Machine-learning estimates, not calculations

ML-estimated HSE predicts that B on Hf's site next to interstitial vanadium (V, which isn't a vacancy) in monoclinic HfO2 (space group P21/c) has a binding energy (positive if they attract) (B_Hf(0) + vanadium_i(+3) → B_Hf–vanadium_i(+3)) of 1.85 eV.